Q: What does ML-r2SCAN+rVV10 with HSE06 band edges give for Pnma PtGe(001) on I4/mmm Ba2SnO4(001), fit 2 (remark: this method failed a lab check)?
A: The Schottky barrier height for electrons is 0.98 eV.

Task: estimate the ML-r2SCAN+rVV10 with HSE06 band edges result for tetragonal Mo3B2(100) deposited on hexagonal GaS(0001) (remark: this method failed a lab check).
Answer: Schottky barrier height for electrons 0.75 eV